{"formula": "ZrSi₂ (010)/TiN (100) interface", "xc": "ML-r2SCAN+rVV10", "contact potential [eV]": 1.2}
{"formula": "Ir₃Si (101)/NbIr₃ (111) interface", "xc": "ML-r2SCAN+rVV10", "contact potential [eV]": -0.1}
{"formula": "MoC (101̄0)/Ag (111) interface, lattice match 2", "xc": "ML-r2SCAN+rVV10", "contact potential [eV]": 0.9}
{"formula": "Pt (111)/Ta₃B₂ (110) interface, lattice match 2", "xc": "ML-r2SCAN+rVV10", "contact potential [eV]": 0.9}
{"formula": "Al (110)/Ta₃Al₂C (110) interface", "xc": "ML-r2SCAN+rVV10", "contact potential [eV]": 0.0}
{"formula": "TiSi (110)/CuAl₂ (110) interface", "xc": "ML-r2SCAN+rVV10", "contact potential [eV]": -0.4}
{"formula": "I4/mmm NbGa3(001) on P6/mmm LaZn5(10-10)", "xc": "ML-r2SCAN+rVV10", "contact potential [eV]": 0.4}
{"formula": "P-3m1 PtSe2(0001) on P6/mmm La10Si8O3(10-10)", "xc": "ML-r2SCAN+rVV10", "contact potential [eV]": 2.2}
{"formula": "bcc W (111)/LaCu₂ (0001) interface", "xc": "ML-r2SCAN+rVV10", "contact potential [eV]": -0.1}
{"formula": "Ru (0001)/Hf₃Te₂ (001) interface", "xc": "ML-r2SCAN+rVV10", "contact potential [eV]": 1.0}
{"formula": "Pm-3n Nb3Ge(100) on Pm-3n Nb3Cr(100)", "xc": "ML-r2SCAN+rVV10", "contact potential [eV]": -0.1}
{"formula": "HfW₂ (110)/Zr₅Al₃C (101̄0) interface", "xc": "ML-r2SCAN+rVV10", "contact potential [eV]": -0.5}
{"formula": "VNi₃ (001)/RuAl (110) interface", "xc": "ML-r2SCAN+rVV10", "contact potential [eV]": -0.1}
{"formula": "Li (110)/MnPt (101) interface", "xc": "ML-r2SCAN+rVV10", "contact potential [eV]": -1.8}
{"formula": "Ti₃B₄ (001)/bcc W (111) interface", "xc": "ML-r2SCAN+rVV10", "contact potential [eV]": -0.4}
{"formula": "Hf (0001)/ZrSi (010) interface, lattice match 3", "xc": "ML-r2SCAN+rVV10", "contact potential [eV]": -0.1}
{"formula": "TaC (100)/Ta₅B₆ (010) interface", "xc": "ML-r2SCAN+rVV10", "contact potential [eV]": -1.7}
{"formula": "RuO₂ (100)/MoP (101̄0) interface, lattice match 2", "xc": "ML-r2SCAN+rVV10", "contact potential [eV]": 0.4}
{"formula": "P-6m2 MoP(10-11) on Fd-3m YPt2(100)", "xc": "ML-r2SCAN+rVV10", "contact potential [eV]": 0.2}
{"formula": "TiIr₃ (100)/β-W (110) interface, lattice match 4", "xc": "ML-r2SCAN+rVV10", "contact potential [eV]": 0.6}
{"formula": "PdCu₃ (111)/NbC (100) interface", "xc": "ML-r2SCAN+rVV10", "contact potential [eV]": 1.3}
{"formula": "Li (110)/Ni₂In₃ (0001) interface", "xc": "ML-r2SCAN+rVV10", "contact potential [eV]": -1.1}
{"formula": "Pmmn TaNi3(010) on P63/mmc Ti(10-10)", "xc": "ML-r2SCAN+rVV10", "contact potential [eV]": 0.8}
{"formula": "Ta₂AlC (0001)/CoSn (101̄0) interface", "xc": "ML-r2SCAN+rVV10", "contact potential [eV]": 0.7}
{"formula": "FeNi₃ (110)/NiGe (001) interface", "xc": "ML-r2SCAN+rVV10", "contact potential [eV]": -0.2}
{"formula": "Al (111)/Au (100) interface, lattice match 4", "xc": "ML-r2SCAN+rVV10", "contact potential [eV]": -1.0}
{"formula": "δ-NbN (100)/Sr₃SnO (110) interface, lattice match 2", "xc": "ML-r2SCAN+rVV10", "contact potential [eV]": 1.2}
{"formula": "Ti₃Ge (110)/Pt₂Si (112) interface", "xc": "ML-r2SCAN+rVV10", "contact potential [eV]": -1.6}
{"formula": "SrGa₄ (112)/TiSi₂ (111) [Fddd] interface", "xc": "ML-r2SCAN+rVV10", "contact potential [eV]": -0.7}
{"formula": "Ta (111)/Nb₄AlC₃ (0001) interface, lattice match 2", "xc": "ML-r2SCAN+rVV10", "contact potential [eV]": -0.6}
{"formula": "CoSi₂ (110)/InBi (001) interface", "xc": "ML-r2SCAN+rVV10", "contact potential [eV]": 0.6}
{"formula": "InTe (111)/CrSb (0001) interface", "xc": "ML-r2SCAN+rVV10", "contact potential [eV]": 0.8}